MnH14C10O4 (space group P-1) by ML-r2SCAN+rVV10 → electron effective mass 6.6 mₑ
AlAs1−xSbx (x = 0.125)–InxAl1−xP (x = 0.125) heterointerface grown on InP(001) by ML-HSE06 + spin-orbit coupling (remark: this method failed a lab check) → CBM of In0.125Al0.875P relative to AlAs0.875Sb0.125 -0.29 eV
In0.5Al0.4375Ga0.0625As–AlxGa1−xP (x = 0.6875) heterointerface grown on InP(001) by ML-HSE06 + spin-orbit coupling (remark: this method failed a lab check) → VBM of In0.5Al0.4375Ga0.0625As relative to Al0.6875Ga0.3125P 0.18 eV
hexagonal Co(0001) with a hexagonal InN(11-20) overlayer by ML-r2SCAN+rVV10 (remark: this method failed a lab check) → work of separation per unit area 2.65 J/m2
LaSbO4 (space group P21/c), F on O's site, in the growth that favours it most by ML-r2SCAN with HSE06 band edges (remark: further charges may be stable) → defect formation energy at mid-gap 0.20 eV
CrCaP2O7 (space group Cc) by ML-r2SCAN+U → electron effective mass 6.8 mₑ
InBa8As3Se16 (space group Pm) by ML-r2SCAN+rVV10 and HSE06 → static dielectric constant 12.5
melt-quenched amorphous Se0.78Si0.09Ge0.08In0.05 by ML-HSE06 (remark: a learned potential made the glass) → estimated band gap E_g excluding band-tail states 2.28 eV
monolayer BiOBr on Au(110) by ML-r2SCAN+rVV10 with HSE06 band edges (remark: this method failed a lab check) → n-type Schottky barrier height -0.28 eV
CuMgSb (space group F-43m), neutral Mg-site vacancy, Mg-rich by ML-r2SCAN → defect formation energy 0.64 eV
melt-quenched amorphous silicon-nitrogen (87 at.% Si and 13 at.% N, mass density 2.577 g cm⁻³) by ML-r2SCAN+rVV10 (remark: a learned potential made the glass) → formation energy relative to the pure elements 0.03 eV/atom
CuYb2BaO5 (space group P-1) by ML-HSE06 → estimated electronic band gap 3.60 eV
(102)-oriented Zn2SiAs2Se surface (space group I-4m2) by ML-r2SCAN+rVV10 → surface energy per unit area 0.75 J/m2
trirutile MgSb2O6(101)/rhombohedral MoS2(0001) interface by ML-r2SCAN+rVV10 with HSE06 band edges → VBM of MgSb2O6 relative to MoS2 -2.47 eV
CoMnMgSi2 (space group P4/nmm) by ML-r2SCAN → estimated electronic band gap 0.00 eV
melt-quenched amorphous Si0.72Lu0.28Ox by ML-r2SCAN (remark: a learned potential made the glass) → ε_s 6.38